ML-r2SCAN with HSE06 band edges predicts that a $\mathrm{P_{S}}$ center in cubic Ag$_6$SnWS$_8$ (F$\bar{4}$3m) (remark: further charges may be stable) has a transition level above valence band (0/-1) of 0.7 eV.
ML-r2SCAN gives Rh as a dilute alloying solute in face-centered cubic molybdenum a heat of solution from its element of 0.4 eV.
ML-r2SCAN with HSE06 band edges predicts that O-terminated diamond(100) with an YPb$_2$ overlayer (remark: this method failed a lab check) has an electron barrier of 4.0 eV.
ML-r2SCAN gives the (0001) surface of Ba3Y(BO3)3 (R-3) (from the bulk band edges) an ionization energy of 4.8 eV.
ML-r2SCAN+rVV10 gives Pt$_3$Sn(111) on B-terminated MgB$_2$(0001) (aluminium diboride structure) (remark: this method failed a lab check) a work of separation of 3.6 J/m².
ML-r2SCAN predicts that InAlAs$_2$(110) with a WB$_2$ overlayer has an interface energy of 1.8 J/m².
ML-HSE06+SOC predicts that the In$_{0.125}$Ga$_{0.875}$As$_{0.4375}$P$_{0.5625}$/GaP$_{0.1875}$As$_{0.8125}$ interface on a (001) GaAs substrate (remark: this method failed a lab check) has an electron barrier from the first layer into the second of -0.1 eV.
ML-r2SCAN+rVV10 gives Cmc2$_1$ Bi$_2$GeO$_5$(110) deposited on F$\bar{4}$3m ZnSe(100), lattice match 2 (remark: this method failed a lab check) a work of separation of 0.9 J/m².
ML-PBEsol gives orthorhombic Y$_3$Ag$_3$Ga$_8$ (Immm) a shear modulus of 50 GPa.
ML-r2SCAN+rVV10 predicts that NaCa5AlAs5 (Cmc21) has an estimated band gap of 0.0 eV.
an ML model of a dielectric-dependent hybrid+SOC gives SrSnO3/KTaO3 on YScO3(001) (remark: this method failed a lab check) a hole barrier from the first layer into the second of -0.4 eV.
ML-r2SCAN with HSE06 band edges gives GaAs(100) with a Hf$_5$Ge$_3$ overlayer (remark: this method failed a lab check) an electron barrier of 0.6 eV.
ML-r2SCAN predicts that triclinic Ba$_3$Ra$_3$Tm$_4$Cl$_4$O$_{10}$ (P$\bar{1}$) has an electronic permittivity of 3.7.
ML-r2SCAN+rVV10 with HSE06 band edges gives P$\bar{4}$m2 Si$_3$Ge(110) [diamond structure (100)] contacted by Fm$\bar{3}$m Pt(111) (remark: this method failed a lab check) an electron barrier of 0.5 eV.
ML-r2SCAN+D4 gives the (0001) surface of rhombohedral GeFe$_2$Se$_4$ (R3m) a surface energy of 0.1 J/m².
ML-r2SCAN gives tetragonal Mg$_3$Pd$_{12}$Au (P4/mmm) a shear modulus of 45 GPa.